Machine-learning estimates, not calculations

Formula; Symmetry; System; Theory; Remark; Result
hexagonal La2O3; -; C_O-La_i complex; ML-predicted HSE06; shallow levels aren't counted; +7/+5 thermodynamic level (from VBM) 2.38 eV
rutile GeO2; P42/mnm; substitutional Fe on the Ge sublattice paired with Sb in place of one Ge atom; ML-HSE06; shallow levels aren't counted; E(+2/+1) − E_VBM 0.37 eV
ZB InP; -; nearest-neighbour configuration of the P vacancy and the Ga_P substitutional defect; surrogate HSE06; shallow levels aren't counted; transition level above valence band (0/-1) 0.91 eV
fluorite CaF2; -; C_F-Ni_i pair; ML-HSE06; shallow levels aren't counted; transition level above valence band (+1/0) 4.91 eV
wurtzite GaN; -; Sn_Ga substitutional defect with a single Mn interstitial as its nearest neighbour; surrogate HSE06; shallow levels aren't counted; ε(+2/+1) referenced to the valence band edge 1.8 eV
monoclinic ZrO2; -; Ba on Zr's site next to Sr on Zr's site; surrogate HSE06; shallow levels aren't counted; transition level above valence band (0/-2) 1.59 eV
HfZrO4; Pc; La_Hf substitution next to Li at a Zr site, an ordered alloy; estimated HSE06; shallow levels aren't counted; -1/-2 charge-state transition energy above the VBM 1.46 eV
tetragonal SrTiO3; I4/mcm; nearest-neighbor pair of a W_Sr substitution and Ge replacing a Sr atom; surrogate HSE06; shallow levels aren't counted; 0/-1 ionization level above the VBM 3.25 eV
sinoite (Si2N2O); -; first-neighbour pair formed by a single Y atom replacing Si and one F atom in an interstitial position; ML-predicted HSE06; shallow levels aren't counted; 0/-1 thermodynamic level (from VBM) 1.42 eV
C; Fd-3m; interstitial H next to interstitial vanadium (V, which isn't a vacancy); ML-HSE06 hybrid DFT; shallow levels aren't counted; (1+/0) CTL above the VBM 3.22 eV
β-Ga2O3; -; substitutional potassium on the gallium sublattice next to a missing oxygen atom; ML-estimated HSE06; shallow levels aren't counted; thermodynamic charge transition level (+1/0) from the valence band 0.88 eV
4H-SiC; -; substitutional Sr on the C sublattice next to an extra, interstitial O atom; surrogate HSE06; shallow levels aren't counted; +1/0 thermodynamic level (from VBM) 1.21 eV